crystalline Ru3Pt/a-HfO2 | ML-r²SCAN (remark: a learned potential made the glass; this method failed a lab check) | effective metal work function: 4.8 eV
crystalline Ti3YN4 on amorphous Al2O3 with 7 O/nm² between them | ML-r²SCAN (remark: a learned potential made the glass; this method failed a lab check) | effective metal work function: 5.4 eV
Ru3Pb/a-SiO2 | ML-r²SCAN (remark: a learned potential made the glass; this method failed a lab check) | effective metal work function: 4.2 eV
crystalline Ir3MoC4/a-Al2O3 | ML-r²SCAN (remark: a learned potential made the glass; this method failed a lab check) | effective metal work function: 4.6 eV
Mo3In/a-Al2O3 | ML-r²SCAN (remark: a learned potential made the glass; this method failed a lab check) | effective metal work function: 4.1 eV
largely disordered Lu/a-HfO2, with 7 O/nm² at the interface | ML-r²SCAN (remark: a learned potential made the glass; this method failed a lab check) | effective metal work function: 3.4 eV
crystalline Zr3ScN4 on amorphous ZrO2 | ML-r²SCAN (remark: a learned potential made the glass; this method failed a lab check) | effective metal work function: 3.4 eV
ScW/a-ZrO2, with 4.5 O/nm² at the interface | ML-r²SCAN (remark: a learned potential made the glass; this method failed a lab check) | effective metal work function: 3.5 eV
crystalline Zr3ScN4/a-Al2O3, with 7 O/nm² at the interface | ML-r²SCAN (remark: a learned potential made the glass; this method failed a lab check) | effective metal work function: 4.9 eV
Nb3Sb/a-ZrO2 | ML-r²SCAN (remark: a learned potential made the glass; this method failed a lab check) | effective metal work function: 4.1 eV
Ga3Al/a-SiO2 | ML-r²SCAN (remark: a learned potential made the glass; this method failed a lab check) | effective metal work function: 4.1 eV
Mo3Tl/a-ZrO2, with 4.5 O/nm² at the interface | ML-r²SCAN (remark: a learned potential made the glass; this method failed a lab check) | effective metal work function: 4.4 eV
Ta3Y on amorphous Al2O3 | ML-r²SCAN (remark: a learned potential made the glass; this method failed a lab check) | effective metal work function: 3.4 eV
LuNi/a-Al2O3, with 7 O/nm² at the interface | ML-r²SCAN (remark: a learned potential made the glass; this method failed a lab check) | effective metal work function: 3.5 eV
Zr3Zn/a-HfO2 | ML-r²SCAN (remark: a learned potential made the glass; this method failed a lab check) | effective metal work function: 3.5 eV
crystalline RuTa on amorphous SiO2 | ML-r²SCAN (remark: a learned potential made the glass; this method failed a lab check) | effective metal work function: 4.2 eV